A fitted model's guesses for known or invented materials (not first-principles results).

Compound  Symmetry  Case  Functional  Remark  Result
junction between Si₁₋ₓGeₓ (x = 0.4375) and Si₁₋ₓSnₓ (x = 0.0625) grown on Si₀.₈₇₅Sn₀.₁₂₅(001)  -  -  ML-HSE06+SOC  this method failed a lab check  valence band discontinuity ΔE_v (positive if higher in Si₀.₅₆₂₅Ge₀.₄₃₇₅) 0.1 eV
CdGeS₅SnSr₂  Cm, #8  -  ML-r2SCAN+rVV10  -  compression modulus 44 GPa
GaNOZn  Pca2₁, #29  sodium at the zinc position  ML-r2SCAN with HSE06 band edges  further charges may be stable  (0/-) defect level above the top of the valence band 1.0 eV
Ca₂HfO₄  P2₁/c, #14  -  ML-r²SCAN  -  effective mass of electrons 0.9 m_0